Within ML-DFT-r2SCAN, Ca2PbSnTe4 [P4/mmm] is found to have a shear modulus of 25.0 GPa.
Within ML-DFT-r2SCAN, Ag/Cd site exchange in Ag$_6$Cd$_3$Ge$_2$Se$_{12}$Ti [#14] (charge: 0) is found to have an energy to exchange two nearby atoms of 0.10 eV.